Machine-learning estimates, not calculations

Task: estimate the ML-estimated HSE06 hybrid DFT result for Sc on Si's site next to interstitial vanadium (V, which isn't a vacancy) in diamond cubic Si (Fd-3m).
Answer: association energy for Sc_Si^{-1} + vanadium_i^{+1} → (Sc_Si-vanadium_i)^{0} (energy cost of separating the pair) 1.01 eV

Q: What does surrogate HSE06 hybrid DFT give for a ruthenium-on-silicon substitution next to a titanium-on-silicon substitution (Ru_Si–Ti_Si) in 4H-SiC (remark: shallow levels aren't counted)?
A: The (+1/0) donor level above the valence band is 1.53 eV.

Task: estimate the ML-r2SCAN meta-GGA result for Ti_i diffusion in wurtzite AlN (P6_3mc, hexagonal) (singly positive).
Answer: migration barrier 2.1 eV

Task: estimate the estimated HSE06 hybrid DFT result for Be on Al's site next to Ge on Al's site in θ-Al2O3 (C2/m).
Answer: association energy for Be_Al^{-1} + Ge_Al^{-1} → (Be_Al-Ge_Al)^{-2} (energy cost of separating the pair) -0.27 eV

Task: estimate the ML-predicted r2SCAN meta-GGA result for migration of the I_As–V_As pair in zinc blende GaAs (F-43m, cubic) (singly negative).
Answer: migration barrier 3.12 eV

Q: What does estimated HSE06 hybrid DFT give for a silicon-on-oxygen substitution next to a tungsten-on-hafnium substitution (Si_O–W_Hf) in baddeleyite-type HfO2 (remark: shallow levels aren't counted)?
A: The (+6/+4) transition level below the conduction band is 3.62 eV.

Q: What does estimated HSE06 hybrid DFT give for a barium-on-gallium substitution next to an interstitial copper atom (Ba_Ga–Cu_i) in wurtzite GaN (P6_3mc, hexagonal)?
A: The association energy for neutral pair from neutral constituents (energy cost of separating the pair) is 3.1 eV.

Q: What does estimated HSE06 hybrid DFT give for an aluminum-on-gallium substitution next to an interstitial vanadium atom in beta-Ga2O3 (C2/m, monoclinic)?
A: The association energy for neutral pair from neutral constituents (energy cost of separating the pair) is 0.02 eV.

Task: estimate the estimated HSE06 hybrid DFT result for a gallium-on-zinc substitution next to an interstitial sodium atom (Ga_Zn–Na_i) in wurtzite ZnO (P6_3mc, hexagonal).
Answer: association energy for Ga_Zn^{+1} + Na_i^{+1} → (Ga_Zn-Na_i)^{+2} (energy cost of separating the pair) -0.53 eV

Task: estimate the ML-predicted HSE06 hybrid DFT result for a sulfur-on-oxygen substitution next to an yttrium-on-indium substitution (S_O–Y_In) in bixbyite In2O3 (Ia-3, cubic).
Answer: association energy for S_O^{+4} + Y_In^{0} → (S_O-Y_In)^{+4} (energy cost of separating the pair) 0.12 eV

Task: estimate the estimated HSE06 hybrid DFT result for O on Zr's site next to interstitial Cu in monoclinic ZrO2 (P21/c) (remark: shallow levels aren't counted).
Answer: (+2/+1) double donor level above the valence band 2.25 eV